# A fitted model's guesses for known or invented materials

Within ML-r2SCAN, the Zn3MoSN4 (101) surface [I4cm, No. 108] is found to have a fluorine adsorption energy calculated with the r²SCAN functional of -0.62 eV.
Within an ML model of the study of adsorption in HSE06 (starting from r²SCAN+rVV10's structures), the (111) surface of Rb2ZrCl6 [Fm-3m] is found to have a CO adsorption energy (HSE06) of -0.06 eV.
the Pd13Al3 (111) surface [Amm2, No. 38] was studied in an ML model of the study of adsorption in HSE06+D4 (starting from r²SCAN's structures), where its fluorine adsorption energy E_ads at the HSE06-D4 level equals -0.79 eV.
Within ML-r2SCAN, the La15GdO24 (11-2) surface [C2, No. 5] is found to have a fluorine adsorption energy calculated with the r²SCAN functional of -0.25 eV.
the Ni3Sn2Se2 (0001) surface [R-3m, No. 166] was studied in ML-r2SCAN, where its hydrogen adsorption energy calculated with the r²SCAN functional equals 0.06 eV.
the LaRuCu (140) surface [Imma, No. 74] was studied in an ML model of the study of adsorption in HSE06+D4 (starting from r²SCAN's structures), where its E_ads of CO (HSE06+D4) equals -3.07 eV.
the Sr2MnO4 (112) surface [I41/acd, No. 142] was studied in an ML model of the study of adsorption in HSE06+D4 (starting from r²SCAN's structures), where its nitrogen adsorption energy E_ads at the HSE06-D4 level equals 1.47 eV.
Within ML-r2SCAN, the (041) surface of SrAg2F6 [Cmcm] is found to have a nitrogen adsorption energy calculated with the r²SCAN functional of 3.04 eV.
the VFe9Ni9Te4IrS4 (11-20) surface [P3m1, No. 156] was studied in ML-RPBE, where its OH adsorption energy using the revised PBE functional of Hammer, Hansen and Nørskov equals -0.54 eV.
the YBe2C4 (001) surface [Cmcm, No. 63] was studied in an ML model of the study of adsorption in HSE06 (starting from r²SCAN's structures), where its Ead of O using HSE06 equals -1.31 eV.
Within ML-r2SCAN, the In3SnSb2Pd3 (100) surface [P213, No. 198] is found to have an oxygen adsorption energy calculated with the r²SCAN functional of 0.73 eV.
Within ML-RPBE, the Heusler LiPd2Si (110) surface is found to have a ΔE_O (RPBE) of -0.04 eV.
the IrTe (01-12) surface [R-3c, No. 167] was studied in ML-RPBE, where its ΔE_S (RPBE) equals -0.03 eV.
The (01-15) surface of Fe2Co2Al [R-3m] was studied in ML-RPBE, where its ΔE_O (RPBE) equals -0.52 eV.
The (001) surface of TmZrMo2N2 [Pnma] was studied in ML-r2SCAN, where its oxygen adsorption energy calculated with the r²SCAN functional equals -1.08 eV.
Within ML-RPBE, the Hf7Sc16Ni8SnO48 (20-3) surface [C2, No. 5] is found to have a ΔE_H (RPBE) of -0.46 eV.
the In2GeTe (110) surface [I-42d, No. 122] was studied in an ML model of the study of adsorption in HSE06+D4 (starting from r²SCAN+rVV10's structures), where its E_ads of CO (HSE06+D4) equals -0.35 eV.
the Pt2CoO4 (210) surface [Fd-3m, No. 227] was studied in ML-RPBE, where its ΔE_N (RPBE) equals 0.72 eV.
Within an ML model of the study of adsorption in HSE06 (starting from r²SCAN's structures), the RbHf7Al2N11 (101) surface [C2/c, No. 15] is found to have an Ead of O using HSE06 of -0.87 eV.
The (201) surface of TiNb4Sn [Cmmm] was studied in an ML model of the study of adsorption in HSE06 (starting from r²SCAN's structures), where its Ead of O using HSE06 equals -2.82 eV.
The (10-10) surface of Pt7Cu4H3 [P63/m] was studied in an ML model of the study of adsorption in HSE06 (starting from r²SCAN's structures), where its Ead of S using HSE06 equals -1.61 eV.
The (131) surface of LaY2Sn7 [Cmmm] was studied in ML-RPBE, where its ΔE_S (RPBE) equals -1.62 eV.
The (103) surface of Mg2PdAu4 [I4/mmm] was studied in an ML model of the study of adsorption in HSE06 (starting from r²SCAN's structures), where its Ead of Cl using HSE06 equals -1.37 eV.
the Mn2Ru3Ga (010) surface [Cmmm, No. 65] was studied in ML-RPBE, where its ΔE_N (RPBE) equals -0.94 eV.